A fitted model's guesses.

1. bismuth(0001)/silicon nitride (0001) (β-silicon nitride structure) interface: ML-r2SCAN+rVV10 with HSE06 band edges n-type Schottky barrier 3.8 eV
2. Cu₃Au(111)/yttrium orthosilicate (001) (X2 oxyorthosilicate structure) interface: ML-r2SCAN+rVV10 (remark: this method failed a lab check) interfacial work of separation 0.9 J/m²
3. P63/mmc InSe(0001) on R-3m La2GeI2(0001): ML-r2SCAN+rVV10 with HSE06 band edges valence-band offset (InSe minus La₂GeI₂) -0.5 eV
4. AlSiTe₃ (R-3, no. 148): ML-r²SCAN predicted bandgap energy 1.7 eV
5. Al₂V₂CoO₂F₁₃ (C2/m, no. 12): ML-r2SCAN+U m_h* 27 m0
6. Ag₀.₅K₀.₅NbO₃/strontium titanate, strained to SrTiO₃ (001): an ML model of a dielectric-dependent hybrid + spin-orbit coupling (remark: this method failed a lab check) valence-band offset (K₀.₅Ag₀.₅NbO₃ minus SrTiO₃) 0.3 eV
7. Al₀.₀₆₂₅Ga₀.₉₃₇₅As₀.₁₈₇₅Sb₀.₈₁₂₅/magnesium selenide, strained to InP (110): ML-HSE06 + spin-orbit coupling (remark: this method failed a lab check) valence-band offset (Al₀.₀₆₂₅Ga₀.₉₃₇₅As₀.₁₈₇₅Sb₀.₈₁₂₅ minus MgSe) 2.5 eV
8. P42/mnm V8N(100) on Cmcm Pd3S(001): ML-r2SCAN+rVV10 (remark: this method failed a lab check) interfacial work of separation 4.6 J/m²
9. CsGaS₂ (C2/c, no. 15): ML-r2SCAN+rVV10 m_h* 2.5 m0
10. Li7SbTe2 (Imm2): ML-r2SCAN+rVV10 r2SCAN-BTE orientationally averaged lattice thermal conductivity at 300 K in the isotopically pure limit 2.4 W m⁻¹ K⁻¹
11. CuAu2Zn (Fm-3m), (110) surface: ML-r²SCAN r2SCAN-calculated fluorine adsorption energy ΔE_F -0.3 eV
12. LiIn₃GaP₃TeS (C2, no. 5): ML-HSE06 predicted bandgap energy 1.7 eV
13. BeGa₄Sb₄Se (R3m, no. 160), (11-20) surface plane: ML-r²SCAN ionization potential 4.9 eV
14. Zn4Cd2Ga3Sb3S6 (I-42m): ML-HSE06 optical permittivity ε_opt 7.6
15. R-3m CuRhO₂(01-12) on a P4₂/nmc zirconia(001) substrate, lattice match 2: ML-r2SCAN+rVV10 (remark: this method failed a lab check) interfacial work of separation 1.6 J/m²
16. SrCa₂S₃ (P-3m1, no. 164), (10-12) surface plane, from the bulk band edges: ML-r²SCAN ionization potential 4.9 eV
17. Si₀.₇₅Ge₀.₁₂₅Sn₀.₁₂₅/Ge₀.₇₅Si₀.₂₅, strained to Si₀.₅Ge₀.₅ (001): ML-HSE06 + spin-orbit coupling (remark: this method failed a lab check) valence-band offset (Si₀.₇₅Ge₀.₁₂₅Sn₀.₁₂₅ minus Si₀.₂₅Ge₀.₇₅) -0.2 eV
18. La₃CSb (Pm-3m, no. 221), (110) surface plane: ML-r²SCAN r2SCAN-calculated hydrogen adsorption energy ΔE_H -0.9 eV
19. amorphous Si₀.₆₂Y₀.₃₈O₀.₉₆₂N₀.₅₆₅: an ML model of a learned potential density 3.8 g cm⁻³
20. Cu₂As₄C₃Cl₂ (P2₁/m, no. 11): ML-r2SCAN+rVV10 electron effective mass m* 0.7 m0
21. monolayer PdSe2 on ZrSiS: ML-r2SCAN+rVV10 with HSE06 band edges (remark: this method failed a lab check) n-type Schottky barrier 1.1 eV
22. Cu₁₂Ir₉As₂Ge (P4/mmm, no. 123): ML-r²SCAN predicted bandgap energy 0.0 eV
23. Fm-3m sodium sulfide (110) on an Immm LiC(112) substrate, lattice match 4: ML-r2SCAN+rVV10 (remark: this method failed a lab check) interfacial work of separation 0.5 J/m²
24. SnNb₆Al (R-3m, no. 166): ML-r²SCAN resistivity ρ at 300 K 89 uOhm cm